Formula, Theory, Remark, Work of separation [J/m²]
bilayer of WFeCl5, ML-r2SCAN+rVV10, this method failed a lab check, 0.214
bilayer of WS2, ML-r2SCAN+rVV10, this method failed a lab check, 0.344
bilayer of ZnAsSe3, ML-r2SCAN+rVV10, this method failed a lab check, 0.275
bilayer Bi2AgS4, ML-r2SCAN+rVV10, this method failed a lab check, 0.403
bilayer of VOBr2, ML-r2SCAN+rVV10, this method failed a lab check, 0.235
bilayer of Ga2Se3, ML-r2SCAN+rVV10, this method failed a lab check, 0.261
bilayer MgIn2Se4, ML-r2SCAN+rVV10, this method failed a lab check, 0.256
bilayer of Cr3Te4, ML-r2SCAN+rVV10, this method failed a lab check, 0.390
bilayer of TaCCl, ML-r2SCAN+rVV10, this method failed a lab check, 0.261
bilayer of W4Ni2PdSe12, ML-r2SCAN+rVV10, this method failed a lab check, 0.348
bilayer of Sb2S2Se, ML-r2SCAN+rVV10, this method failed a lab check, 0.297
bilayer of Mo2AsTe2, ML-r2SCAN+rVV10, this method failed a lab check, 0.362
bilayer TaS3, ML-r2SCAN+rVV10, this method failed a lab check, 0.345
bilayer Ni2AsSe2, ML-r2SCAN+rVV10, this method failed a lab check, 0.415
bilayer of AlS, ML-r2SCAN+rVV10, this method failed a lab check, 0.225
bilayer of I2Te2S, ML-r2SCAN+rVV10, this method failed a lab check, 0.264
bilayer SbS2, ML-r2SCAN+rVV10, this method failed a lab check, 0.318
bilayer of La2I5, ML-r2SCAN+rVV10, this method failed a lab check, 0.222
bilayer of Zr5P2Te4, ML-r2SCAN+rVV10, this method failed a lab check, 0.381
bilayer Bi2S3, ML-r2SCAN+rVV10, this method failed a lab check, 0.271
bilayer of NbCoTe4, ML-r2SCAN+rVV10, this method failed a lab check, 0.365
bilayer of MgB2Se6, ML-r2SCAN+rVV10, this method failed a lab check, 0.264
bilayer of CoNiTe4, ML-r2SCAN+rVV10, this method failed a lab check, 0.713
bilayer of InSb2Se4Cl, ML-r2SCAN+rVV10, this method failed a lab check, 0.332
bilayer TaMn2S3, ML-r2SCAN+rVV10, this method failed a lab check, 0.343
bilayer of HgCdAsBr, ML-r2SCAN+rVV10, this method failed a lab check, 0.356
bilayer of NbS3, ML-r2SCAN+rVV10, this method failed a lab check, 0.337
bilayer of ZrTiTe4, ML-r2SCAN+rVV10, this method failed a lab check, 0.343
bilayer MnLu2Se4, ML-r2SCAN+rVV10, this method failed a lab check, 0.315
bilayer of MgAl2Te4, ML-r2SCAN+rVV10, this method failed a lab check, 0.226
bilayer YNiSe5, ML-r2SCAN+rVV10, this method failed a lab check, 0.379
bilayer of Nb2S, ML-r2SCAN+rVV10, this method failed a lab check, 0.554